Zr4N5(201) surface [C2/m] by ML-r²SCAN → surface formation energy 1.40 J/m²
largely disordered HfTi/a-ZrO2 stack, with 4.5 O/nm² at the interface by ML-r²SCAN (remark: a learned potential made the glass) → unrelaxed interfacial separation energy per unit area 4.25 J/m²
amorphous C70Ti30 oxide by ML-r2SCAN with HSE06's shift (remark: a learned potential made the glass; this method failed a lab check) → predicted Tauc gap 4.27 eV
Pt4Au5P [Cmcm] by ML-LDA → bulk modulus B_0 214 GPa
Mg [Fm-3m], Te at infinite dilution by ML-r²SCAN → solution enthalpy referenced to the pure solute element -0.23 eV
cubic CaTe(100) deposited on tetragonal Cu2WS4(001) by ML-r2SCAN+rVV10 with HSE06 band edges → VBO (film relative to the substrate) 1.78 eV
In0.4375Ga0.5625As0.5625P0.4375/AlP heterojunction (substrate: InP(001)) by ML-HSE06 + SOC (remark: this method failed a lab check) → CBO (second layer relative to the first layer) 0.03 eV
fcc Pt, Y at infinite dilution by ML-r²SCAN → solution enthalpy referenced to the pure solute element -3.85 eV
Rb2SrAs2O7 [C2/c] by ML-HSE06 → electronic part of the relative permittivity (ε_el) 2.57
CaRuSi3 [I4mm], Ca vacancy (V(Ca)) diffusion, path: the easiest by ML-r2SCAN on a learned potential's paths → migration energy barrier 2.06 eV
body-centered cubic Mo, Ir at infinite dilution by ML-r²SCAN → solution enthalpy referenced to the pure solute element 0.34 eV
Ga0.6875In0.3125P/Al0.25Ga0.75As0.75P0.25 heterojunction (substrate: GaAs(001)) by ML-HSE06 + SOC (remark: this method failed a lab check) → CBO (second layer relative to the first layer) 0.05 eV